| Compound | Space group | Functional | Interband ε2 (3 eV) |
|---|---|---|---|
| Ti$_{2}$Ru$_{3}$Ga | P4/mmm, #123 | ML-r2SCAN meta-GGA | 28.5 |
| Tl$_{5}$Pb$_{2}$S$_{5}$ | C2/m, #12 | ML-r2SCAN+rVV10 | 15.2 |